Estimated by a model fitted to DFT

When the NaInS2 (10-14)/Sm2O2Se (01-11) interface is calculated with surrogate r²SCAN+rVV10, the work of separation per unit area is 0.71 J/m².
When P63/mmc AuSn(10-10) on C2/c BiO2(100) is calculated with surrogate r²SCAN+rVV10 (remark: this method failed a lab check: work of separation), the work of separation per unit area is 1.77 J/m².